1. aluminium orthophosphate (P3_121), vacant O site, at the allowed chemical potentials that minimize its formation energy: ML-r2SCAN with HSE06 band edges (remark: further charges may be stable) E_form (EF at midgap) 1.51 eV
2. MnSiP5 (P1), Pd substituting for Mn: ML-DFT-HSE06 (remark: further charges may be stable) charge-state transition level (+/0) referenced to the VBM 0.42 eV
3. Nb6PtAg (Pm-3), (321)-oriented surface: an ML model of the study of adsorption in HSE06+D4 (starting from r2SCAN+rVV10's structures) H* adsorption energy ΔE_ads (hybrid DFT, HSE06+D4) -1.20 eV
4. Cu2SnTe3(010) on LiB3O5(100): ML-r2SCAN+rVV10 (remark: this method failed a lab check) work of separation W_sep 0.22 J/m2
5. junction between In0.4375Al0.5625As0.4375Sb0.5625 and Al0.3125Ga0.6875Sb, strained to In0.25Al0.75Sb (001): ML-HSE06 + SOC (remark: this method failed a lab check) valence band step from Al0.3125Ga0.6875Sb to In0.4375Al0.5625As0.4375Sb0.5625 -0.31 eV
6. SrMgTaN3 (Cc): ML-DFT-r2SCAN high-frequency dielectric constant ε∞ (r2SCAN) 5.10
7. Rb4Pb3Sn (Pm): ML-r2SCAN and r2SCAN+rVV10 low-frequency dielectric constant 13.5
8. In(001)/ML PbI2: ML-r2SCAN+rVV10 with HSE06 band edges (remark: this method failed a lab check) n-type Schottky barrier height -0.20 eV